Rough figures, taken from calculations and perturbed at random

1. 4H-SiC (P63mc), As on Si's site next to C on Si's site: approximate HSE06 binding energy (positive if they attract) (between neutral defects) 0.15 eV
2. monoclinic ZrO2, C_O-Hf_Zr pair: approximate HSE06 complex binding energy with E_F at the conduction band's bottom -0.38 eV